ZnBa₂SbAs (P2₁/m) by ML-r2SCAN and r2SCAN+rVV10 -> refr. index 3.11
S₄H₅LiO₆ (P2₁) by ML-r2SCAN and r2SCAN+rVV10 -> refr. index 1.611
Ti₇HfBa₈O₂₄ (I4mm) by ML-DFT-HSE06 -> refr. index 2.22
Lu2BiP3S8I2 (P-1) by ML-DFT-r2SCAN -> refr. index 2.42
CrMnRb₃O₈ (R3m) by ML-DFT-HSE06 -> refr. index 1.69
Be₂Li₃NaF₈ (P2₁/c) by ML-DFT-r2SCAN -> refr. index 1.360
Li₂S₅ (Pnma) by ML-DFT-r2SCAN -> refr. index 2.20
MgLiN (P2₁/c) by ML-DFT-HSE06 -> refr. index 2.12
Ir₂MgO₄ (Fd3̄m) by ML-DFT-HSE06 -> refr. index 2.27
Ga₇TiO₄F₁₇ (P2₁/c) by ML-DFT-r2SCAN -> refr. index 1.604
TiCoAcSrO₆ (P4/nmm) by ML-PBE0, of the electrons alone, at long wavelengths -> refr. index 2.31
CrRb₃O₄F (P4̄3m) by ML-DFT-r2SCAN -> refr. index 1.568
TaHfGa₂N₅ (Pmn2₁) by ML-DFT-HSE06 -> refr. index 2.58
Cs4CuNiPb2N12O24 (P-1) by ML-DFT-HSE06 -> refr. index 1.68
AlScF₆ (R3̄) by ML-DFT-HSE06 -> refr. index 1.400
Al3S3I (Pnma) by ML-r2SCAN and r2SCAN+rVV10 -> refr. index 2.16